Please note that all values here are machine-learned estimates of the indicated method's results, not actual calculations or measurements. Some random noise has been added.

For a system consisting of an antimony–tungsten defect pair (Sb_Te–W_Zn) in zinc blende ZnTe, the estimated HSE06 binding energy (positive if they attract) (between neutral defects) is about 2.2 eV.
The estimated HSE06 number for the binding energy of the complex (neutral pair from neutral constituents, isolated defects minus complex) of the (C_Sr + Wᵢ) complex in tetragonal SrTiO₃ (I4/mcm) is about 6.1 eV.
With estimated HSE06, the complex binding energy (neutral defects, > 0 is attractive) for Cl_N–Br_N in zinc blende BN is about 0.12 eV.
Here the pair binding energy (neutral defects, > 0 is attractive) for the Al–La complex (Al_i–La_Cd) in cubic CdTe is given by estimated HSE06 as about 1.0 eV.
In the case of the Sc$_{\mathrm{i}}$-Ta$_{\mathrm{i}}$ associate in sinoite (Si$_2$N$_2$O), the binding energy (positive if they attract) (between neutral defects) from estimated HSE06 is 1.47 eV.
